At the ML-r2SCAN meta-GGA level, hafnium titanate [No. 18] shows an ε_inf of 5.57.
At the ML-HSE06 hybrid DFT level, PbDy2S4 [No. 122] shows an ε_inf of 8.2.
At the ML-HSE06 hybrid DFT level, Mg2NiO4 [No. 65] shows an ε_inf of 4.41.
According to ML-r2SCAN meta-GGA, KLa2Se4 [No. 2] has an ε_elec from r2SCAN of 5.66.
According to ML-r2SCAN meta-GGA, Hf3AlAg13Hg2Te16 [No. 31] has an ε_elec from r2SCAN of 8.9.
According to ML-HSE06 hybrid DFT, UTlNi12WO21 [No. 164] has an ε_inf of 5.56.
According to ML-HSE06 hybrid DFT, MoTeO6 [No. 148] has an ε_inf of 5.74.
According to ML-HSE06 hybrid DFT, As(InF4)F [No. 15] has an ε_inf of 2.51.
According to ML-r2SCAN meta-GGA, NaNbCu3Ir3O8 [No. 160] has an ε_elec from r2SCAN of 9.1.
According to ML-HSE06 hybrid DFT, Na2PbCr2O8 [P21] has an ε_inf of 3.51.
At the ML-r2SCANh level, Ca2Ta3Co2Sn3BO20 [No. 176] shows an ε_inf of 4.24.
At the ML-r2SCAN meta-GGA level, CaPdTe [No. 4] shows an ε_elec from r2SCAN of 13.2.
At the ML-r2SCAN meta-GGA level, Zn2TeS [No. 156] shows an ε_elec from r2SCAN of 6.67.
At the ML-r2SCAN and r2SCAN+rVV10 level, AgGaTeS [I212121] shows an ε_inf of 7.98.
At the ML-r2SCAN meta-GGA level, KCaRhH6 [F-43m] shows an ε_elec from r2SCAN of 3.61.
According to ML-PBEsol+U, Y2CO [No. 15] has an ε_inf of 12.5.
At the ML-HSE06 hybrid DFT level, CoSn(BO3)2 [No. 148] shows an ε_inf of 3.40.
At the ML-r2SCAN meta-GGA level, LiScGe2O6 [No. 14] shows an ε_elec from r2SCAN of 3.37.
According to ML-r2SCAN meta-GGA, Cs2PdSi5S12 [No. 140] has an ε_elec from r2SCAN of 3.68.
According to ML-HSE06 hybrid DFT, Sr2Ta6Zn3MoO22 [No. 147] has an ε_inf of 4.29.
According to ML-HSE06 hybrid DFT, MnPbO3 [C2/c] has an ε_inf of 7.34.
According to ML-r2SCAN meta-GGA, K3RbFe4O8 [No. 36] has an ε_inf of 3.63.
According to ML-r2SCAN+U and HSE06, MnAlF5·2H2O [No. 74] has an ε_inf of 2.02.
At the ML-r2SCAN meta-GGA level, diphosphorus trisulfide [No. 14] shows an ε_elec from r2SCAN of 5.88.